# Machine-learning estimates for real and hypothetical materials

| formula | symmetry | system | theory | remark | result |
|---|---|---|---|---|---|
| Na(110) on Ga2O3(010) (β-gallia structure) | - | - | ML-r2SCAN+rVV10 with HSE06 band edges | - | electron barrier 0.6 eV |
| monoclinic Hf17Zn5 | P2/m, #10 | - | ML-r²SCAN | - | bulk modulus 110 GPa |
| monoclinic AlCaCo3GeZr | P2/m, #10 | - | ML-r²SCAN | - | plasma frequency 2.4 eV |
| (100) tetragonal Fe6Ge6Hf surface | P4/nmm, #129 | - | an ML model of the study of adsorption in HSE06+D4 (starting from r2SCAN's structures) | - | adsorption energy of H by HSE06+D4 -0.9 eV |
| orthorhombic Hf4N2Zn | Cmcm, #63 | - | ML-r²SCAN | - | estimated band gap 0.0 eV |
| P63/m Si3N4(11-20) on P42/mnm TiO2(100) | - | - | ML-r2SCAN+rVV10 with HSE06 band edges | - | valence offset (film less substrate) 0.8 eV |
| Nd12TiTe20 | C2/m | - | ML-r2SCANh | - | static permittivity 21 |
| trigonal Na2Y7 | P-3m1, #164 | paired Y-on-Na and Na-on-Y antisites, charge: 0 | ML-r²SCAN | - | energy to exchange two nearby atoms 0.4 eV |
| monoclinic Au11Cu6ReSc6Sn12 | Pm, #6 | - | ML-r²SCAN | - | bulk modulus 103 GPa |
| GaSb0.125As0.875/In0.4375Ga0.5625As0.8125P0.1875 heterostructure grown on GaAs(001) | - | - | ML-HSE06 with spin–orbit coupling | this method failed a lab check | hole barrier from the first layer into the second 0.1 eV |
| cubic AsMnRh | F-43m, #216 | - | ML-GGA-PBEsol | - | resistivity at 300 K 44 μΩ cm |
| InSe(0001) (P-6m2) on a tetragonal GdVO4(110) substrate | - | - | ML-r2SCAN+rVV10 with HSE06 band edges | 4f levels left out | valence offset (film less substrate) 3.1 eV |
| Mg2Al2V2ZnO11 | P1 | - | ML-HSE | - | electronic permittivity 3.5 |
| TiO2-terminated BaTiO3(001) covered by Ca(111) | - | - | ML-r2SCAN+rVV10 with HSE06 band edges | - | electron barrier -0.2 eV |
| Al2TeS2 | I41md | (110) surface, from the bulk band edges | ML-r2SCAN+rVV10 | - | ionization potential 5.8 eV |
| (100) cubic O7Th2Y2 surface | Fd-3m, #227 | from the bulk band edges | ML-r²SCAN | - | ionization potential 4.5 eV |